Machine-learning estimates, not calculations

Imma BaAg2(011) on Pnma SnS(100) was studied in estimated r2SCAN+rVV10 (remark: this method failed a lab check: work of separation), where its work per unit area to separate the interface into two free surfaces equals 0.75 J/m^2.
a film of W2C (101) on Tl (0001) was studied in estimated r2SCAN+rVV10, where its work per unit area to separate the interface into two free surfaces equals 2.24 J/m^2.
a film of NbPd3 (101) on Nb21S8 (110) was studied in estimated r2SCAN+rVV10, where its work per unit area to separate the interface into two free surfaces equals 4.66 J/m^2.
Within estimated r2SCAN+rVV10, P213 PdGa(111) on Pnma MoGe2(100) is found to have a work per unit area to separate the interface into two free surfaces of 2.91 J/m^2.
Within estimated r2SCAN+rVV10, a film of RuO2 (100) on Zr (0001) is found to have a work per unit area to separate the interface into two free surfaces of 6.41 J/m^2.
a film of Ru (10-10) on Ta2B (211) was studied in estimated r2SCAN+rVV10, where its work per unit area to separate the interface into two free surfaces equals 5.98 J/m^2.
a film of LiGa (111) on CoGa3 (111) was studied in estimated r2SCAN+rVV10, where its work per unit area to separate the interface into two free surfaces equals 1.54 J/m^2.
Within estimated r2SCAN+rVV10, a film of Sb2Te (0001) on TaSi2 (0001) is found to have a work per unit area to separate the interface into two free surfaces of 1.12 J/m^2.
Within estimated r2SCAN+rVV10, I4/m Hf5Te4(110) on Pm-3m YMg(100) is found to have a work per unit area to separate the interface into two free surfaces of 1.58 J/m^2.
a film of NdB6 (111) on MoN (11-20) was studied in estimated r2SCAN+rVV10, where its work per unit area to separate the interface into two free surfaces equals 2.75 J/m^2.
a film of Mo2C (101) on SrGa2Te4 (110) was studied in estimated r2SCAN+rVV10 (remark: this method failed a lab check: work of separation), where its work per unit area to separate the interface into two free surfaces equals 2.54 J/m^2.
a film of Ir4Si5 (10-1) on V2O5 (001) was studied in estimated r2SCAN+rVV10 (remark: this method failed a lab check: work of separation), where its work per unit area to separate the interface into two free surfaces equals 1.85 J/m^2.
a film of PtSn (10-10) on Sr2NI (0001) was studied in estimated r2SCAN+rVV10 (remark: this method failed a lab check: work of separation), where its work per unit area to separate the interface into two free surfaces equals 0.27 J/m^2.
a film of RbLaS2 (10-14) on FeSi (110) was studied in estimated r2SCAN+rVV10, where its work per unit area to separate the interface into two free surfaces equals 1.02 J/m^2.
a film of RaF2 (111) on NaI (100) was studied in estimated r2SCAN+rVV10, where its work per unit area to separate the interface into two free surfaces equals 0.53 J/m^2.
Within estimated r2SCAN+rVV10, a film of WB (001) on ThN (111) is found to have a work per unit area to separate the interface into two free surfaces of 4.02 J/m^2.